Rough figures, taken from calculations and perturbed at random

Task: estimate the approximate HSE06 result for F_i [+1] in monoclinic ZrO2 (remark: The r2SCAN search in 96 sites also met a path whose top is at only about 1.8 eV; The lowest form's or the saddle's largest moves, in the smaller cell and then in HSE06, add up to over 0.8 Å, so HSE06's value is less sure; At the highest saddle the closed shell isn't the lowest electronic state; If the spin changes on the way, to 2 unpaired electrons, the barrier in r2SCAN could be as low as 1.91 eV).
Answer: migration barrier (within the (1 0 0) plane) 2.18 eV